Approximate values from a learned model for known or invented materials:

According to ML-r²SCAN, the amorphous hafnium silicate/largely disordered Ru<sub>3</sub>Sr interface, with 2 interfacial O atoms per nm² (remark: a learned potential made the glass; this method failed a lab check) has an eWF of 3.8 eV.

According to ML-r²SCAN, the amorphous hafnium oxide/Co<sub>3</sub>Ir interface, with 7 interfacial O atoms per nm² (remark: a learned potential made the glass; this method failed a lab check) has an eWF of 5.4 eV.

At the ML-r²SCAN level, the amorphous zirconia/crystalline Pd<sub>3</sub>Ir interface (remark: a learned potential made the glass; this method failed a lab check) shows an eWF of 5.0 eV.

According to ML-r²SCAN, the amorphous zirconia/Ni<sub>3</sub>Ga interface, with 2 interfacial O atoms per nm² (remark: a learned potential made the glass; this method failed a lab check) has an eWF of 4.5 eV.

According to ML-r²SCAN, the amorphous hafnium oxide/Tl<sub>3</sub>Si interface (remark: a learned potential made the glass; this method failed a lab check) has an eWF of 3.9 eV.

According to ML-r²SCAN, the amorphous zirconia/largely disordered MoSn interface, with 2 interfacial O atoms per nm² (remark: a learned potential made the glass; this method failed a lab check) has an eWF of 4.3 eV.

At the ML-r²SCAN level, the amorphous hafnium oxide/crystalline Nb<sub>3</sub>HfC<sub>4</sub> interface (remark: a learned potential made the glass; this method failed a lab check) shows an eWF of 4.1 eV.

According to ML-r²SCAN, the amorphous zirconia/Sb<sub>3</sub>Au interface (remark: a learned potential made the glass; this method failed a lab check) has an eWF of 4.6 eV.